Values estimated by a neural network for possibly hypothetical materials:

When colquiriite-type LiCaCoF6 is calculated with ML-r²SCAN, the vibrational free energy (600 K) is -71 meV/atom.
We ran ML-r2SCAN+rVV10 on BaTlGeTe2Se3 (Aea2) and found that its vibrational free energy (600 K) is -248 meV/atom.
We ran ML-r2SCAN+rVV10 on Ba2InGeS5 (Cmc21, #36) and found that its vibrational free energy (600 K) is -165 meV/atom.
When Mn3Co2CuF15 (P21/m, #11) is calculated with ML-r²SCAN, the vibrational free energy (600 K) is -84 meV/atom.
We ran ML-r²SCAN on Ca2YAgS4 (P2/m, #10) and found that its vibrational free energy (600 K) is -156 meV/atom.
We ran ML-r2SCAN+rVV10 on HgIn4As4S (R3m) and found that its vibrational free energy (600 K) is -197 meV/atom.
We ran ML-r2SCAN+rVV10 on Ba3As2O (Pbam, #55) and found that its vibrational free energy (600 K) is -209 meV/atom.
We ran ML-r2SCAN+U on BaNi2(AsO4)2 (R-3, #148) and found that its vibrational free energy (600 K) is -47 meV/atom.
We ran ML-r²SCAN on indium phosphate (I41/amd, #141) and found that its vibrational free energy (600 K) is -5 meV/atom.
We ran ML-r²SCAN on Sc3RhIF11 (Immm, #71) and found that its vibrational free energy (600 K) is -88 meV/atom.
We ran ML-r²SCAN on La2Cu2O2SeS (P4mm) and found that its vibrational free energy (600 K) is -151 meV/atom.
When AgTe2Ru3O10 (F-43m, #216) is calculated with ML-r²SCAN, the vibrational free energy (600 K) is -55 meV/atom.
We ran ML-r²SCAN on Sc2CoSi2 (C2/m, #12) and found that its vibrational free energy (600 K) is -88 meV/atom.
When Mg10Ta8In2O33 (P3) is calculated with ML-r²SCAN, the vibrational free energy (600 K) is -30 meV/atom.
When Sr6La2Zn2Ru6O25 (Fd-3m, #227) is calculated with ML-r²SCAN, the vibrational free energy (600 K) is -71 meV/atom.
We ran ML-r²SCAN on MnGaO2(AsO4) (P21/c) and found that its vibrational free energy (600 K) is -15 meV/atom.
When SrGa4Te7 (Pmn21, #31) is calculated with ML-r²SCAN, the vibrational free energy (600 K) is -229 meV/atom.
We ran ML-r2SCAN+rVV10 on SbS2 (P21, #4) and found that its vibrational free energy (600 K) is -157 meV/atom.
When CsZnI3 (Cmc21, #36) is calculated with ML-r2SCAN+rVV10, the vibrational free energy (600 K) is -295 meV/atom.
We ran ML-r²SCAN on scandium oxyorthosilicate (C2/c, #15) and found that its vibrational free energy (600 K) is -11 meV/atom.
We ran ML-r2SCAN+rVV10 on HgZnSO (I212121, #24) and found that its vibrational free energy (600 K) is -148 meV/atom.
When ScTa2PdAu (Pm-3m, #221) is calculated with ML-r²SCAN, the vibrational free energy (600 K) is -193 meV/atom.
When CuPtCl6 (R-3, #148) is calculated with ML-r2SCAN+U, the vibrational free energy (600 K) is -148 meV/atom.
When Sc2Te2S (Immm, #71) is calculated with ML-r²SCAN, the vibrational free energy (600 K) is -171 meV/atom.